Machine-learning estimates, not calculations

estimated HSE06 predicts that N on O's site next to a vacancy of Hf in monoclinic HfO2 [P21/c] has a charge-conserving binding energy for N_O(+4) + v_Hf(0) → N_O–v_Hf(+4) of 4.93 eV.

ML-predicted HSE06 gives an interstitial F atom with substitutional S on the N site as its nearest neighbour in wurtzite GaN a pair binding energy (S_N(+1) + F_i(+1) → S_N–F_i(+2)) of -0.28 eV.

estimated HSE06 predicts that the nearest-neighbour pair of one La atom in place of a host Ga atom and one Ca atom in place of a host Ga atom in monoclinic Ga2O3 has a binding energy of the neutral pair of 0.3 eV.

ML-HSE06 predicts that a complex of Zn on the Ge sublattice and an interstitial Na atom at nearest-neighbour separation in diamond-cubic Ge [Fd-3m] has a neutral complex dissociation energy of 1.46 eV.

ML-HSE06 gives Fe occupying one Al site in the first coordination shell of the C_As substitutional defect in zinc-blende AlAs a binding energy (positive if they attract) (C_As(-1) + Fe_Al(-1) → C_As–Fe_Al(-2)) of -0.46 eV.

ML-HSE06 gives C on N's site next to Ca on Si's site in β-Si3N4 a neutral-state association energy of 1.59 eV.

ML-HSE06 gives a complex of H at an interstitial site and Sc substituting for La at nearest-neighbour separation in hexagonal La2O3 [P-3m1] a neutral complex dissociation energy of 0.36 eV.

surrogate HSE06 predicts that a single N interstitial and Si occupying one Hf site side by side in HfZrO4 [Pc] (an ordered alloy) has a binding energy of the complex formed via Si_Hf(0) + N_i(+1) → Si_Hf–N_i(+1) of 1.4 eV.

ML-estimated HSE06 predicts that Bi on Si's site next to interstitial Cr in diamond cubic Si [Fd-3m] has a E_B (neutral) of 0.26 eV.

ML-estimated HSE06 gives a complex of a single Cu atom replacing Ga and Nb on the Ga sublattice at nearest-neighbour separation in zinc-blende GaAs an energy gain upon Cu_Ga(-2) + Nb_Ga(+1) → Cu_Ga–Nb_Ga(-1) of 0.67 eV.

ML-estimated HSE06 gives Lu on Al's site next to S on N's site in wurtzite AlN a binding energy when E_F lies at the conduction band's bottom of 0.21 eV.

estimated HSE06 predicts that an interstitial F atom as a nearest neighbour of interstitial O in bulk hexagonal BN has a neutral-state association energy of 2.35 eV.

ML-estimated HSE06 predicts that a Se_Si substitution paired with a nitrogen atom at an interstitial site in 4H-SiC [P63mc] has a binding energy at E_F = the valence band's top of -0.88 eV.

ML-predicted HSE06 gives Ba at a Zr site next to Sn on the Zr site in baddeleyite (ZrO2) a pair binding energy for a Fermi level at the conduction band's bottom of -0.43 eV.

estimated HSE06 predicts that interstitial Cl beside Sb at an Al site in alpha-Al2O3 [R-3c] has a binding energy (positive if they attract) (between neutral defects) of 1.23 eV.

ML-estimated HSE06 predicts that a complex of substitutional F on the N site and Li at an interstitial site at nearest-neighbour separation in Si2N2O [Cmc21] has an energy gain upon F_N(+2) + Li_i(+1) → F_N–Li_i(+3) of -1.41 eV.